About these data: all values are estimated by a machine-learned model of the named method and are neither calculated nor measured. Some random noise has been added.

The surrogate HSE06 prediction for the binding energy of the complex for neutral defects (> 0 is attractive) of a Mn interstitial defect next to a Na interstitial defect in diamond-cubic germanium is 0.5 eV.
The short answer is that the surrogate r²SCAN segregation energy per atom (most stable interface position minus a position inside the semiconductor) for one Li atom in an interstitial position where Mg meets SiGe(001) (remark: an idealized interface) is -1.75 eV.
In the surrogate HSE06 description of a selenium dopant on a sulfur site complexed with a zinc interstitial defect in 2H-MoS2 (P6_3/mmc), the binding energy of the complex for neutral defects (positive = bound) is 0.3 eV.
As for the Pd(001)/B-terminated Mo2B(001) stack with S impurities at 1.3e15 cm⁻² between the layers (remark: this method has passed no lab check, and failed one on pairs that react), the interfacial work of separation (both surfaces relaxed, impurity retained by the one that binds it more strongly) with surrogate r2SCAN+rVV10 comes out at 2.0 J m-2.
In surrogate HSE06, the binding energy (separated minus paired, all defects neutral) associated with the Hf adatom and one Br atom in place of a host Se atom side by side in ML MoSe2 is 2.8 eV.
Surrogate r²SCAN predicts the best-site segregation energy (interface minus semiconductor interior) for an extra Co atom between lattice sites at the interface that Si(110) forms with Ti (remark: an idealized interface) to be -2.5 eV.
For reference, the surrogate r²SCAN interfacial segregation energy (energy at the preferred interface site, taking the semiconductor interior as zero) for substitutional Sn at the Y3Si5/Ge(111) interface (remark: an idealized interface) is 0.2 eV.
The surrogate r²SCAN relaxed film-substrate work of separation for rutile-type TiO2(100) covered first with 6.2e14 atoms/cm² of Al and then with V(110) (remark: not checked against measurements) is 1.7 J m-2.
In the surrogate r2SCAN+rVV10 description of Na(110) on TaB(111) with F impurities at 1.1e15 cm⁻² trapped beneath the film (remark: this method has passed no lab check, and failed one on pairs that react), the separation energy per unit area (after relaxation, impurity kept on the side that minimizes the energy) is 0.9 J m-2.
The entry for the Zn_i–H_N complex in zinc-blende BN records the surrogate HSE06 binding energy (positive if they attract) (between neutral defects) as 5.2 eV.
As for S on the Ge site adjacent to interstitial Zn (S_Ge–Znᵢ) in zincblende Si₀.₅Ge₀.₅ (modeled as an ordered alloy), the pair binding energy for neutral defects (isolated defects minus complex) with surrogate HSE06 comes out at 1.6 eV.
Surrogate r²SCAN predicts the separation energy per unit area (after relaxation, impurity kept on the side that minimizes the energy) for the Pt(111)/Al2SiO5(101) stack with 1/3 ML of F between the layers (remark: not checked against measurements) to be about 1.6 J m-2.
If surrogate HSE06 is used for Cd on In's site next to interstitial Au in InGaZnO4 (P2/m, an ordered alloy), the resulting binding energy (positive if they attract) (between neutral defects) is 1.5 eV.
Next is an overlayer of Cd(0001) on YTaO4(-111) with C at a dose of 9.4e14 cm^-2 at the buried interface (remark: not checked against measurements), where surrogate r²SCAN puts the relaxed work of separation at about 0.0 J m-2.
Based on surrogate r²SCAN, the energy of segregation (dopant at the optimal interface site minus dopant in the semiconductor) for an interface between a-Si0.7Ge0.3O2 and Si(001) containing the Se-on-Si substitution (remark: an idealized interface; a learned potential made the glass) is estimated at -2.08 eV.
Based on surrogate r2SCAN+rVV10, the relaxed work of separation (cost per unit area of detaching the film, with the impurity on the more favourable face) for Pd(001) on RuO2(100) with H at a dose of 7.2e14 cm^-2 between them (remark: this method has passed no lab check, and failed one on pairs that react) is estimated at 1.4 J m-2.
For reference, the surrogate r²SCAN segregation energy (final minus initial energy as the dopant leaves the semiconductor interior for the best interface site) for substitutional Al at the boundary between Si(001) and a film of a-Hf0.5Zr0.5O1.45N0.36 (remark: an idealized interface; a learned potential made the glass) is -0.68 eV.
Surrogate HSE06 puts the binding energy Eb for neutral pair from neutral constituents (energy released on pairing) for Te on Si's site next to interstitial Cu in diamond cubic Si (Fd-3m) at 0.3 eV.
